Predictions of a model fitted to DFT for possibly hypothetical materials (not simulated directly).

Task: estimate the ML-r²SCAN+rVV10 result for CuYO2(01-12) [R-3m] covered by cubic MgTe2(100).
Answer: shortest distance across 2.07 Å

Q: What does ML-r²SCAN+rVV10 give for cubic ScPtSb(110) covered by NaTl-type LiGa(110)?
A: The shortest distance across is 2.58 Å.

Q: What does ML-r²SCAN+rVV10 give for cubic CoSi2(111) covered by cubic FeNi3(111), fit 2?
A: The shortest distance across is 2.21 Å.

Q: What does ML-r²SCAN+rVV10 give for cubic TaN(100) covered by NaCl-type NaH(100)?
A: The shortest distance across is 1.95 Å.

Task: estimate the ML-r²SCAN+rVV10 result for cubic Ge(110) covered by orthorhombic ZrTe5(010), fit 2.
Answer: shortest distance across 2.64 Å

Q: What does ML-r²SCAN+rVV10 give for trigonal SrMg2N2(0001) covered by rhombohedral InSe(0001)?
A: The shortest distance across is 2.93 Å.

Task: estimate the ML-r²SCAN+rVV10 result for Imma Zn2SnO4(100) [spinel (110)] on R3m BaTiO3(11-20).
Answer: shortest distance across 1.92 Å

Q: What does ML-r²SCAN+rVV10 give for tetragonal MgH2(100) covered by body-centered tetragonal In(101)?
A: The shortest distance across is 2.09 Å.

Task: estimate the ML-r²SCAN+rVV10 result for cubic BN(100) covered by cubic NdSe(100).
Answer: shortest distance across 2.32 Å

Q: What does ML-r²SCAN+rVV10 give for rutile CoF2(100) covered by monoclinic LuTaO4(11-1)?
A: The shortest distance across is 1.95 Å.

Q: What does ML-r²SCAN+rVV10 give for I41/amd ScPO4(100) on P63/mmc Li3P(10-10), fit 2?
A: The shortest distance across is 1.87 Å.

Q: What does ML-r²SCAN+rVV10 give for cubic Ge(110) covered by cubic FeSi(100)?
A: The shortest distance across is 2.31 Å.

Task: estimate the ML-r²SCAN+rVV10 result for chalcopyrite AgGaTe2(101) covered by cubic TiN(100).
Answer: shortest distance across 2.43 Å

Task: estimate the ML-r²SCAN+rVV10 result for orthorhombic TiSi(110) covered by cubic CuBr(100).
Answer: shortest distance across 2.22 Å

Task: estimate the ML-r²SCAN+rVV10 result for trigonal Te(10-10) covered by tetragonal CsAuCl3(112).
Answer: shortest distance across 3.14 Å

Task: estimate the ML-r²SCAN+rVV10 result for tetragonal HfO2(100) covered by cubic Cu3VS4(110), fit 2.
Answer: shortest distance across 1.88 Å

Q: What does ML-r²SCAN+rVV10 give for tetragonal Bi2OS2(001) covered by rhombohedral CaCN2(01-12)?
A: The shortest distance across is 2.91 Å.

Task: estimate the ML-r²SCAN+rVV10 result for cubic ScPd3(111) covered by hexagonal WC(10-11).
Answer: shortest distance across 2.25 Å

Q: What does ML-r²SCAN+rVV10 give for orthorhombic Sc2Te3(001) covered by fcc Cu(110)?
A: The shortest distance across is 2.55 Å.

Q: What does ML-r²SCAN+rVV10 give for P-62m TaN(11-20) on Ia-3 Lu2O3(100)?
A: The shortest distance across is 1.85 Å.

Task: estimate the ML-r²SCAN+rVV10 result for Pm-3m PbTiO3(100) on Fm-3m BaO(100).
Answer: shortest distance across 1.88 Å

Task: estimate the ML-r²SCAN+rVV10 result for trigonal TiSe2(0001) covered by tetragonal Ti3Ge(110).
Answer: shortest distance across 2.48 Å

Task: estimate the ML-r²SCAN+rVV10 result for P21 HfZrO4(001) [ferroelectric hafnia (100)] on P6422 TaSi2(0001).
Answer: shortest distance across 1.88 Å

Task: estimate the ML-r²SCAN+rVV10 result for tetragonal BaTiO3(100) covered by orthorhombic Ba3P4(110).
Answer: shortest distance across 2.43 Å

Task: estimate the ML-r²SCAN+rVV10 result for α-BiNbO4(100) covered by tetragonal Sr3Ti2O7(001).
Answer: shortest distance across 2.14 Å

Task: estimate the ML-r²SCAN+rVV10 result for tetragonal NbAs(001) covered by ZrSi2-type HfGe2(010).
Answer: shortest distance across 2.66 Å

Q: What does ML-r²SCAN+rVV10 give for hexagonal ZnO(10-10) covered by tetragonal CsAgO(101)?
A: The shortest distance across is 1.95 Å.

Task: estimate the ML-r²SCAN+rVV10 result for P21/c ZrO2(110) on P63/mmc Ti2AlC(0001).
Answer: shortest distance across 1.99 Å

Q: What does ML-r²SCAN+rVV10 give for foordite SnNb2O6(100) covered by trigonal SnSe2(0001)?
A: The shortest distance across is 3.28 Å.

Q: What does ML-r²SCAN+rVV10 give for tetragonal BaO2(001) covered by orthorhombic TiGe2(010)?
A: The shortest distance across is 1.77 Å.

Q: What does ML-r²SCAN+rVV10 give for orthorhombic Rb2S3(110) covered by cubic ZnGa2O4(100), fit 2?
A: The shortest distance across is 2.27 Å.

Task: estimate the ML-r²SCAN+rVV10 result for trigonal AgScSe2(0001) covered by cubic LaZn(100).
Answer: shortest distance across 2.72 Å